| Formula | Space group | Functional | Result |
|---|---|---|---|
| NdAsO3 | P21/m | ML-r²SCAN | max. phonon frequency 784 cm⁻¹ |
| intermetallic ScAuRh | Pnma | ML-r²SCAN | worst-axis ρ0λ 19.9 ×10⁻¹⁶ Ω m² |